Neural-network predictions for real and hypothetical materials (not simulated directly)

1. crystalline HfTiN2/a-SiO2 interface: ML-r²SCAN (remark: a learned potential made the glass; this method failed a lab check) Φ_m,eff 3.3 eV
2. VZn/a-HfO2 interface: ML-r²SCAN (remark: a learned potential made the glass; this method failed a lab check) Φ_m,eff 3.8 eV
3. crystalline ZrC/a-ZrO2 interface, with 2 O/nm² at the interface: ML-r²SCAN (remark: a learned potential made the glass; this method failed a lab check) Φ_m,eff 3.5 eV
4. Ta3Lu on amorphous HfO2 with 4.5 O/nm² between them: ML-r²SCAN (remark: a learned potential made the glass; this method failed a lab check) Φ_m,eff 3.5 eV
5. crystalline Ir3In/a-HfO2 interface: ML-r²SCAN (remark: a learned potential made the glass; this method failed a lab check) Φ_m,eff 4.7 eV
6. largely disordered Lu3Ni/a-HfO2 interface, with 2 O/nm² at the interface: ML-r²SCAN (remark: a learned potential made the glass; this method failed a lab check) Φ_m,eff 3.4 eV
7. crystalline Mo3Ir/a-Al2O3 interface: ML-r²SCAN (remark: a learned potential made the glass; this method failed a lab check) Φ_m,eff 4.4 eV
8. crystalline Ti3HfN4/a-Al2O3 interface: ML-r²SCAN (remark: a learned potential made the glass; this method failed a lab check) Φ_m,eff 3.3 eV
9. crystalline Hf3MoN4/a-Al2O3 interface, with 7 O/nm² at the interface: ML-r²SCAN (remark: a learned potential made the glass; this method failed a lab check) Φ_m,eff 5.1 eV
10. CrV on amorphous HfO2: ML-r²SCAN (remark: a learned potential made the glass; this method failed a lab check) Φ_m,eff 3.8 eV
11. Al3Cu/a-Al2O3 interface, with 2 O/nm² at the interface: ML-r²SCAN (remark: a learned potential made the glass; this method failed a lab check) Φ_m,eff 3.6 eV
12. crystalline IrMo/a-ZrO2 interface: ML-r²SCAN (remark: a learned potential made the glass; this method failed a lab check) Φ_m,eff 4.4 eV